ML-r²SCAN gives CuTa2C (R-3m) an estimated bandgap energy of 0.00 eV.

ML-r²SCAN predicts that GeP2N4 (Cmm2) has an estimated bandgap energy of 3.52 eV.